Y2Nb4In3 (Cmce), (110) surface; ML-DFT-r2SCAN; surface energy: 1.4 J/m2